# Output of a DFT surrogate (not calculations)

[ML-r²SCAN] VAl24B7N32 (space group P1, No. 1): electronic permittivity = 4.5